ML-r²SCAN gives Na$_6$WN$_4$ (P4$_2$/nmc) a high-frequency dielectric constant of 4.01. ML-BEEF-vdW, on RPBE's structures gives Ce$_2$MoN$_2$ (001) (P4$_2$/mnm) a S adsorption energy (BEEF-vdW) of -2.44 eV.